formula; symmetry; system; method; result
monoclinic Y₂Ag₃BiS₆; C2/m, #12; -; ML-r2SCAN meta-GGA; mean lattice thermal conductivity with one isotope of each element at 300 K by the Boltzmann equation in r2SCAN 0.7 W/(m K)
rhombohedral Ba₂MgAl₃Te₆As; R3m, #160; temperature: 300; ML-r2SCAN meta-GGA; mean lattice thermal conductivity with one isotope of each element at 300 K by the Boltzmann equation in r2SCAN 0.9 W/(m K)
orthorhombic Mn₄Be₃Si₃O₁₂; Pca2₁, #29; temp. 300 K; ML-r2SCAN+U; isotopically pure lattice thermal conductivity 5 W/(m K)
tetragonal ZnP₂; I4₁22, #98; temp. 300 K; ML-r2SCAN meta-GGA; isotopically pure lattice thermal conductivity 8 W/(m K)
orthorhombic Mg₂Si₇Ge₇P₄; Cmce, #64; -; ML-r2SCAN meta-GGA; mean lattice thermal conductivity with one isotope of each element at 300 K by the Boltzmann equation in r2SCAN 9 W/(m K)
hexagonal Ca₃AlN₃; P6₃/m, #176; -; ML-r2SCAN meta-GGA; mean lattice thermal conductivity with one isotope of each element at 300 K by the Boltzmann equation in r2SCAN 8 W/(m K)
tetragonal Cs₂SnTe₁₆; P-4b2, #117; temperature: 300; ML-r2SCAN+rVV10; mean lattice thermal conductivity with one isotope of each element at 300 K by the Boltzmann equation in r2SCAN 0.28 W/(m K)
tetragonal Ba₃Hf₂O₇; I4/mmm, #139; -; ML-r2SCAN meta-GGA; mean lattice thermal conductivity with one isotope of each element at 300 K by the Boltzmann equation in r2SCAN 4 W/(m K)
tetragonal Al₃In₃Ga₂P₈; I-42m, #121; temperature: 300; ML-r2SCAN+rVV10; mean lattice thermal conductivity with one isotope of each element at 300 K by the Boltzmann equation in r2SCAN 30 W/(m K)
triclinic Rb₇MnPSe₁₀; P1, #1; -; ML-r2SCAN+rVV10; mean lattice thermal conductivity with one isotope of each element at 300 K by the Boltzmann equation in r2SCAN 0.3 W/(m K)
CuAsO4; C2/m; at 300 K; ML-r2SCAN+rVV10; isotopically pure lattice thermal conductivity 49 W/(m K)
monoclinic K₂PrSbS₄; P2/c, #13; -; ML-r2SCAN meta-GGA; mean lattice thermal conductivity with one isotope of each element at 300 K by the Boltzmann equation in r2SCAN 1.2 W/(m K)
monoclinic ZnSiSbAs; Cc, #9; temp. 300 K; ML-r2SCAN+rVV10; isotopically pure lattice thermal conductivity 18 W/(m K)
tetragonal Mg₇SiN₆; P-4m2, #115; temperature: 300; ML-r2SCAN meta-GGA; mean lattice thermal conductivity with one isotope of each element at 300 K by the Boltzmann equation in r2SCAN 9 W/(m K)
orthorhombic SbIn₂IrO₈; Cmmm, #65; temp. 300 K; ML-r2SCAN meta-GGA; isotopically pure lattice thermal conductivity 25 W/(m K)
orthorhombic K₃Mg₂MnCr₆O₂₄; Pbam, #55; temp. 300 K; ML-r2SCAN+U; isotopically pure lattice thermal conductivity 0.9 W/(m K)
Ca6BiSb2Au3; Fm-3m; at 300 K; ML-r2SCAN meta-GGA; isotopically pure lattice thermal conductivity 0.9 W/(m K)
tetragonal Ba₂SrLa₄B₂O₁₂; P-42₁m, #113; temp. 300 K; ML-r2SCAN meta-GGA; isotopically pure lattice thermal conductivity 1.7 W/(m K)
rhombohedral Sr₃Ca₃SnS₈; R-3m, #166; temp. 300 K; ML-r2SCAN+rVV10; isotopically pure lattice thermal conductivity 4 W/(m K)
monoclinic SrGe(AsO₄)₂; C2/m, #12; temp. 300 K; ML-r2SCAN meta-GGA; isotopically pure lattice thermal conductivity 2.8 W/(m K)
monoclinic Au₃Sc₂GaO₆; C2/m, #12; temp. 300 K; ML-r2SCAN meta-GGA; isotopically pure lattice thermal conductivity 12 W/(m K)
monoclinic K₄Ge₂As₈PbS₁₂; Pc, #7; temp. 300 K; ML-r2SCAN meta-GGA; isotopically pure lattice thermal conductivity 0.3 W/(m K)
cubic Cs₂K₂RbTlCr₂F₁₂; Fm-3m, #225; temp. 300 K; ML-r2SCAN+U; isotopically pure lattice thermal conductivity 0.7 W/(m K)
trigonal Ra₃Gd₂MoO₉; P-3m1, #164; temp. 300 K; ML-r2SCAN meta-GGA; isotopically pure lattice thermal conductivity 2.2 W/(m K)